| Crystal | Symmetry | Case | Method | Remark | Result |
|---|---|---|---|---|---|
| Nd3MnGaSe7 | P6_3, hexagonal | (10-10)-oriented surface | ML-r²SCAN | 4f levels left out | estimated gap at face 1.60 eV |
| NiPdCu4 | C2/m, monoclinic | - | ML-r²SCAN | - | permittivity at 633 nm (ε2) 18.6 |